Task: estimate the ML-r2SCAN with HSE06 band edges result for YNi3 on Si(110), with segregated In (remark: this method failed a lab check).
Answer: E_c − E_F at the interface 0.46 eV

Q: What does ML-r2SCAN with HSE06 band edges give for a titanium aluminum carbide 312/β-Ga2O3 (001) stack (remark: this method failed a lab check)?
A: The E_c − E_F at the interface is -0.14 eV.